# Output of a DFT surrogate (not simulated directly)

Within ML-r2SCAN, Cr2TiN2 in C2/m is found to have a universal anisotropy index A^U of 0.152. GaSc2Si in P21/m, monoclinic was studied in ML-r2SCAN, where its universal anisotropy index A^U equals 0.47.